1. HfSnTe₄ (No. 44): ML-r2SCAN+rVV10 m_e* 0.41 mₑ
2. interface between HfNi₂Si₂ and AlN(0001̄): ML-r²SCAN energy per unit interface area 1.98 J m-2
3. Pd (palladium), Fe as a dilute alloying solute: ML-r²SCAN solution energy E_sol (elemental solute reference) -0.81 eV
4. Zn₂PN₃(100) (Cmc2₁) on top of Cu₂O(111) (Pn3̄m): ML-r2SCAN+rVV10 with HSE06 band edges valence-band offset (film minus the substrate) -0.90 eV
5. amorphous ZrO₂/largely disordered Tc₃Zr interface: ML-r²SCAN (remark: a learned potential made the glass) unrelaxed work of separation 3.77 J m-2
6. Co₂CsZn₉ (No. 191): ML-r²SCAN compression modulus 58 GPa
7. Fm-3m NbN(100) on Pca21 HfO2(100): ML-r2SCAN+rVV10 with HSE06 band edges (remark: this method failed a lab check) n-type SBH 1.53 eV
8. F₈OTi₂ (No. 12): ML-r2SCAN+U+rVV10 E_f -3.14 eV/atom
9. CaGePt(112) surface (No. 62): ML-r²SCAN workfunction 3.50 eV
10. Na(110) on BeO(11−20) (wurtzite structure): ML-r2SCAN+rVV10 (remark: this method failed a lab check) interfacial work of separation 0.29 J m-2
11. Pt₃Sn₄Ti(101̄0) surface (No. 164): ML-r²SCAN workfunction 4.41 eV
12. amorphous silicon-selenium-sulfur (13 at.% Si, 53 at.% Se and 34 at.% S): an ML model of a learned potential ρ_mass 2.98 g/cm³